All results below come from a machine-learned surrogate that estimates what the named method would give; none is a calculation or measurement. Some random noise has been added.

The best-site segregation energy obtained with ML-predicted r2SCAN for platinum at an interstitial site placed at the WGe2-on-Si(001) interface (remark: an idealized interface) is about -1.54 eV.
Property: minimum segregation energy (interface minus semiconductor interior, at the most favourable site); system: one zinc atom in an interstitial position at an interface site in the Ti2In5 (relaxed from COD 7222709)/Si(001) stack (remark: an idealized interface); ML-predicted r2SCAN value: -2.35 eV.
With exchange and correlation described by ML-predicted HSE06, the binding energy (positive if they attract) (between neutral defects) for the As_O-Ni_i associate in antiferrodistortive strontium titanium trioxide is 3.2 eV.
According to ML-predicted HSE06, the binding energy (positive if they attract) (between neutral defects) for Br on Si's site next to C on Si's site in diamond cubic Si (Fd-3m) equals 1.04 eV.
We report the ML-predicted r2SCAN energy of segregation (dopant at the optimal interface site minus dopant in the semiconductor) for the Rh2Si (Co2Si type)/Si(111) heterointerface hosting indium on the Si sublattice (remark: an idealized interface) as -1.3 eV.
According to ML-predicted HSE06, the E_bind for neutral defects (positive if bound) for a pair made of the H interstitial and substitutional Li on the In site in bixbyite indium oxide equals 2.8 eV.
For a system consisting of a scandium–arsenic defect pair (Sc_i–As_Ga) in zinc blende GaSb (#216), the ML-predicted HSE06 binding energy (positive if they attract) (between neutral defects) is 0.8 eV.
Note that the ML-predicted HSE06 binding energy Eb (neutral defects, energy cost of separating the pair) for a nearest-neighbor Alᵢ–Ti_B pair in zinc blende BAs is 2.4 eV.
With ML-predicted r2SCAN, the interfacial segregation energy for an interstitial vanadium atom at the interface of Re on Si(110) (remark: an idealized interface) is -2.5 eV.
The value we adopt for the ML-predicted HSE06 incremental interstitial binding energy of a single As4V defect in diamond cubic Si (Fd-3m) with a single silver interstitial attached (remark: all defects neutral) is about 3.46 eV.
If you need the dopant segregation energy (best interface site relative to the semiconductor interior, negative if the interface is preferred) for a single hydrogen interstitial at the boundary between Si(001) and a film of a-AlO1.29N0.14 (remark: an idealized interface; a learned potential made the glass), ML-predicted r2SCAN gives about -0.8 eV.
Checked the ML-predicted r2SCAN dopant segregation energy (positive if the dopant prefers the semiconductor interior to every interface site) for a single hafnium interstitial at the plane of contact between LaGe (relaxed from COD 7222537) and Ge(110) (remark: an idealized interface) and got -3.0 eV.
The Eb (energy cost of separating the pair) for neutral defects for Li_Cu-Ni_Cu in cuprite (Cu2O), according to ML-predicted HSE06, is 0.9 eV.
The ML-predicted r2SCAN data give the interface segregation energy (referenced to the dopant inside the semiconductor, negative if the best interface site attracts it) for the antimony-on-Si substitution at the EuSi2 (ThSi2 type)/SiGe(001) interface (remark: an idealized interface) as about -1.0 eV.
The association energy (neutral pair from neutral constituents, positive means attraction) obtained with ML-predicted HSE06 for the Pt-vacancy pair (Pt_i–V_Be) in bromellite (beryllium monoxide) is 11.72 eV.
